Surrogate-model predictions

With ML-hybrid DFT (HSE06), we obtain for a pair made of an interstitial vanadium atom and substitutional gallium in silicon an E_bind for (Ga(Si)-vanadium(i))⁺ formed from Ga(Si)⁻ + vanadium(i)²⁺ (positive means attraction) of 1.1 eV. Calculations on the nitrogen–lithium complex (N(i)–Li(i)) in gallium nitride with ML-predicted hybrid DFT (HSE06) yield an E_bind for neutral defects (positive means attraction) of 2 eV.